Estimated by a model fitted to DFT

compound & theory & remark & work of separation [J/m²] \\
\hline
Si$_{2}$N$_{2}$O (010) deposited on GaSe (0001) [P6$_{3}$/mmc] & estimated r2SCAN+rVV10 & - & 0.28 \\
InSe (0001) [P-6m2] deposited on YTaO$_{4}$ (010) & estimated r2SCAN+rVV10 & - & 0.31 \\
MgSe$_{2}$ (100) deposited on RbCaF$_{3}$ (100) & estimated r2SCAN+rVV10 & - & 0.57 \\
NbP (001) deposited on Ca$_{4}$Bi$_{2}$O (001) & estimated r2SCAN+rVV10 & this method failed a lab check: work of separation & 1.75 \\
Cr$_{5}$B$_{3}$ (112) deposited on NiB (111) & estimated r2SCAN+rVV10 & - & 4.73 \\
P-3m1 SrMg2N2(0001) on P-31m SrSb2O6(11-20) & estimated r2SCAN+rVV10 & - & 1.46 \\
NbP (103) deposited on PtSi (101) & estimated r2SCAN+rVV10 & - & 2.18 \\
P4/mmm Ba2Nb5O9(001) on Fm-3m LiF(100) & estimated r2SCAN+rVV10 & this method failed a lab check: work of separation & 1 \\